Machine-learning estimates, not calculations

[surrogate r²SCAN+rVV10] CaAg (010) (Cmcm)/TbMg (100) (Pm-3m) junction: ideal work of separation (W_sep) = 1.5 J/m²
[surrogate r²SCAN+rVV10] Li (110) (Im-3m)/MoO2 (100) (P4_2/mnm) junction: ideal work of separation (W_sep) = 2.4 J/m²